Within ML-r2SCAN, the (10-10) LiMgScTeO6 surface (R3) is found to have an ionisation energy of 6.31 eV.